Machine-learning estimates, not calculations

crystal, space group, system, theory, result
bixbyite In2O3, "Ia-3, No. 206", Ti replacing In paired with Ca replacing In, estimated HSE06, binding energy Eb (positive if bound) for neutral pair from neutral constituents 2.56 eV
cubic diamond (C), -, Mn interstitial defect paired with a monovacancy, surrogate HSE06, binding energy Eb (positive if bound) for neutral pair from neutral constituents 9.32 eV
monoclinic ZrO2, P21/c, P on O's site next to interstitial N, ML-predicted HSE06, binding energy Eb (positive if bound) for P_O⁻¹ + N_i⁻¹ → (P_O–N_i)⁻² 0.23 eV
zinc-blende GaAs, F-43m, Fe on Ga's site next to Sn on Ga's site, ML-predicted HSE06, binding energy Eb (positive if bound) for Fe_Ga⁻¹ + Sn_Ga⁺¹ → (Fe_Ga–Sn_Ga)⁰ 0.32 eV
GaN, -, Ni interstitial defect paired with Ta replacing Ga, ML-estimated HSE06, binding energy Eb (positive if bound) for Ta_Ga⁰ + Ni_i⁰ → (Ta_Ga–Ni_i)⁰ 0.56 eV
InGaZnO4, P2/m, "Nb on Zn's site next to interstitial H, an ordered alloy", ML-HSE06, binding energy Eb (positive if bound) for EF at the VBM -0.77 eV
HfO2, "Pca2_1, No. 29", Li replacing Hf paired with La replacing Hf, surrogate HSE06, binding energy Eb (positive if bound) for La_Hf⁰ + Li_Hf⁰ → (La_Hf–Li_Hf)⁰ 1.41 eV
β-SiC, -, Cl interstitial defect paired with interstitial C, ML-estimated HSE06, binding energy Eb (positive if bound) for C_i⁰ + Cl_i⁺¹ → (C_i–Cl_i)⁺¹ 2 eV
HfZrO4, Pc, "Al on Hf's site next to In on Zr's site, an ordered alloy", surrogate HSE06, binding energy Eb (positive if bound) for EF at midgap 0.04 eV
AlN, -, Sc replacing Al paired with Na replacing Al, ML-predicted HSE06, binding energy Eb (positive if bound) for neutral pair from neutral constituents 0.14 eV
beta-Ga2O3, "C2/m, No. 12", Mn interstitial defect paired with the Ga vacancy, surrogate HSE06, binding energy Eb (positive if bound) for V_Ga⁻³ + Mn_i⁺¹ → (V_Ga–Mn_i)⁻² 2.92 eV
hexagonal BN, -, Se replacing N paired with Cd replacing B, surrogate HSE06, binding energy Eb (positive if bound) for Cd_B⁰ + Se_N⁺¹ → (Cd_B–Se_N)⁺¹ 0.99 eV
2H-WS2, "P6_3/mmc, No. 194", S vacancy paired with Sr replacing W, surrogate HSE06, binding energy Eb (positive if bound) for Sr_W⁰ + V_S⁰ → (Sr_W–V_S)⁰ 1.48 eV
zinc-blende SiGe, -, "H interstitial defect paired with Al replacing Ge, ordered arrangement of the alloy atoms", estimated HSE06, binding energy Eb (positive if bound) for neutral pair from neutral constituents 1.59 eV
GaSb, -, Mg replacing Ga paired with C replacing Sb, ML-estimated HSE06, binding energy Eb (positive if bound) for EF at the VBM 0.21 eV
zircon-type HfSiO4, -, Te replacing O paired with C replacing O, ML-estimated HSE06, binding energy Eb (positive if bound) for C_O⁺¹ + Te_O⁰ → (C_O–Te_O)⁺¹ 2.36 eV
diamond cubic Si, Fd-3m, interstitial Cu next to interstitial O, ML-predicted HSE06, binding energy Eb (positive if bound) for EF at the CBM 0.24 eV